{"compound": "Ac1 Cs1 Se2", "space_group": "R-3m", "method": "ML-r2SCAN+rVV10", "estimated least direct gap with spin-orbit coupling [eV]": 2.73}
{"compound": "Cl3 Fr2 O2 Rb5", "space_group": "I4/mmm", "method": "ML-r2SCAN+rVV10", "estimated least direct gap with spin-orbit coupling [eV]": 1.00}
{"compound": "Ac1 Cl2 Gd4 O8 Pr1", "space_group": "P-1", "method": "ML-r²SCAN", "remark": "4f levels left out", "estimated least direct gap with spin-orbit coupling [eV]": 3.94}
{"compound": "Cs1 Hg1 Se2 Tl1", "space_group": "P2/c", "method": "ML-r2SCAN+rVV10", "estimated least direct gap with spin-orbit coupling [eV]": 1.45}
{"compound": "Al2 Be1 Se4", "space_group": "I-4", "method": "ML-HSE", "estimated least direct gap with spin-orbit coupling [eV]": 3.43}
{"compound": "Ag2CrSiSeS3", "space_group": "Cm", "method": "ML-HSE", "estimated least direct gap with spin-orbit coupling [eV]": 1.68}
{"compound": "As1 Li7 O6", "space_group": "Pna21", "method": "ML-HSE", "estimated least direct gap with spin-orbit coupling [eV]": 6.13}
{"compound": "Rb2Ca2US6", "space_group": "C2/m", "method": "ML-HSE", "estimated least direct gap with spin-orbit coupling [eV]": 2.31}